Machine-learned estimates follow: all values approximate what the named method would give, and none is a calculation or measurement. Some random noise has been added.

For a vacant Zn site and an interstitial F atom side by side in zinc-blende ZnTe, surrogate HSE06 gives the neutral-state binding energy as 1.3 eV.
With the surrogate HSE06 functional, the binding energy (drop in energy from two distant neutral defects to one neutral pair) for the nearest-neighbour configuration of the Cl_i defect and one Zn atom in an interstitial position in hafnon, HfSiO4 works out to about 5.29 eV.
Property: neutral-state binding energy; system: a single Sb atom replacing O and Cl at an interstitial site side by side in Ga2O3; surrogate HSE06 value: about 0.9 eV.
In this work, the pair binding energy (neutral charge states, negative if unbound) for Au on the Mo sublattice and interstitial vanadium on neighbouring sites in MoS2 (P63/mmc) at the surrogate HSE06 level is 2.2 eV.
The pair binding energy obtained with surrogate HSE06 for an added H atom on top of the layer and one N atom in place of a host S atom on neighbouring sites in monolayer WS2 (remark: all defects neutral) is about 3.75 eV.
Here the defect-defect binding energy for the nearest-neighbour configuration of an added Ti atom on top of the layer and an added H atom on top of the layer in monolayer WSe2 (remark: all defects neutral) is given by surrogate HSE06 as about 1.7 eV.
The entry for the nearest-neighbour configuration of one Hf atom in place of a host Zn atom and Ti at an interstitial site in zinc-blende ZnTe records the surrogate HSE06 binding energy (separated minus paired, all defects neutral) as about 1.0 eV.
Result for Sc at a site normally held by Ge with an extra Sc atom between lattice sites as its nearest neighbour in rutile GeO2 (remark: all defects neutral), surrogate HSE06 level, defect-defect binding energy: about 3.8 eV.
With the surrogate HSE06 functional, the defect-pair binding energy (all species neutral, positive for attraction) for an interstitial Co atom and the In_Ge substitutional defect in adjacent positions in the rutile GeO2 lattice works out to about 4.1 eV.
At the surrogate HSE06 level, the complex binding energy (sum of the two neutral formation energies minus that of the neutral pair) for rutile SnO2 with one In atom in place of a host Sn atom sitting right next to H substituting for O is 1.31 eV.
For a system consisting of interstitial Li paired with the P_As substitutional defect at nearest-neighbour distance in BAs, the surrogate HSE06 neutral-pair binding energy is 0.9 eV.
The surrogate HSE06 result for the pair binding energy of a single Cr interstitial paired with Br occupying one O site at nearest-neighbour distance in quartz-type GeO2 (remark: all defects neutral) is -0.6 eV.
We consider W at a site normally held by B and Bi occupying one As site in adjacent positions in the BAs (F-43m) lattice, for which the surrogate HSE06 pair binding energy (neutral charge states, negative if unbound) is 0.60 eV.
We report the surrogate HSE06 binding energy (separated minus paired, all defects neutral) for the Li interstitial immediately neighbouring the Si-on-O substitution in bixbyite Y2O3 as about 2.97 eV.
According to surrogate HSE06, the pair stabilization energy (energy saved by combining two neutral defects into a neutral complex) for ZnO with P on the O sublattice sitting right next to substitutional Cr on the Zn site equals 2.84 eV.
We report the surrogate HSE06 pairing energy (isolated neutral defects minus neutral pair, positive if bound) for C on the S sublattice immediately neighbouring P at a site normally held by Mo in monolayer MoS2 as 2.2 eV.
For Ge occupying one Mg site next to an extra Pt atom between lattice sites in rock-salt MgO, the pair binding energy (neutral charge states, negative if unbound) expected from surrogate HSE06 is 2.08 eV.
